Machine-learning estimates, not calculations

Compound & Method & Remark & W$_{sep}$ [J m⁻²] \\
\hline
film of AcH$_2$(111) (Fm-3m) on MgO$_2$H$_2$(0001) (P-3m1) & ML-estimated r2SCAN+rVV10 & this method failed a lab check: work of separation & 0.14 \\
film of Sn(100) (I4$_1$/amd) on ZnTe(111)A (F-43m) & ML-estimated r2SCAN+rVV10 & this method failed a lab check: work of separation & 0.49 \\
Pm-3n V3Ge(100) on Fm-3m TiN(100) & ML-estimated r2SCAN+rVV10 & - & 2.71 \\
film of Zr$_3$Al$_3$C$_5$(0001) (P6$_3$/mmc) on AlAsO$_4$(0001) (P3$_1$21) & ML-estimated r2SCAN+rVV10 & this method failed a lab check: work of separation & 3.09 \\